Mg3CdS4 (P-43m); ML-HSEsol; low-frequency dielectric constant: 6.7
CeTh₇O₁₆ (Fmmm, No. 69); ML-r2SCAN; low-frequency dielectric constant: 22.8
FrSrGeO3(OH) (P21); ML-r2SCANh; low-frequency dielectric constant: 9.4
Y2MoBO4 (I-4); ML-r2SCAN; low-frequency dielectric constant: 16.8
CaMg₇In₈O₁₆ (C2, No. 5); ML-r2SCAN; low-frequency dielectric constant: 13.8
RbBiPo₂ (P2₁/c, No. 14); ML-r2SCAN and r2SCAN+rVV10; low-frequency dielectric constant: 25.1
ZnAl₃As₃Te (Pmn2₁, No. 31); ML-HSEsol; low-frequency dielectric constant: 10.2
PbAg₂S₂ (P3̄m1, No. 164); ML-r2SCAN and r2SCAN+rVV10; low-frequency dielectric constant: 52.6
Sr₃Ca₃CeB₃H₄N₇ (Pnma, No. 62); ML-r2SCAN; low-frequency dielectric constant: 15.4
ordered AgSn₀.₅Si₀.₅S₂ (P1̄, No. 2); ML-r2SCAN; low-frequency dielectric constant: 21.4
Y₂SeS₂ (Pnma, No. 62); ML-HSE06+D3; low-frequency dielectric constant: 16.8
MgY₂Se₄ (I4̄2d, No. 122); ML-r2SCAN and r2SCAN+rVV10; low-frequency dielectric constant: 21.5
SAlF₅ (I4̄2d, No. 122); ML-r2SCAN+U and HSE06; low-frequency dielectric constant: 4.93
Na₂MnP₂O₇ (disodium manganese diphosphate) (P1, No. 1); ML-r2SCAN+U and HSE06; low-frequency dielectric constant: 7.8
NaSr₈Cu₃(AsO₄)₇(SO₄) (P1, No. 1); ML-r2SCAN+U, with HSE06's ε∞; low-frequency dielectric constant: 8.6
Ga₄GeSe₇ (C2, No. 5); ML-r2SCAN+rVV10; low-frequency dielectric constant: 14.2
PrHg4As2P3 (P21); ML-r2SCAN; low-frequency dielectric constant: 24.9
Ba₃Sr₃MnSiO₁₀ (Fmm2, No. 42); ML-r2SCAN+U and HSE06; low-frequency dielectric constant: 18.0
6H-Ba₃CoSb₂O₉; ML-r2SCAN+U and HSE06; low-frequency dielectric constant: 18.7
MgSnO₃ (magnesium metastannate) (Pbca, No. 61); ML-r2SCAN+U and HSE06; low-frequency dielectric constant: 10.5
Ag₃VS₄ (C2/c, No. 15); ML-r2SCAN and r2SCAN+rVV10; low-frequency dielectric constant: 8.1
K2CdI4 (P21/m); ML-r2SCAN and r2SCAN+rVV10; low-frequency dielectric constant: 7.1
ZnInGaTeSe₃ (P1̄, No. 2); ML-r2SCAN and r2SCAN+rVV10; low-frequency dielectric constant: 10.3
alpha-La₂W₂O₉; ML-r2SCAN; low-frequency dielectric constant: 25.3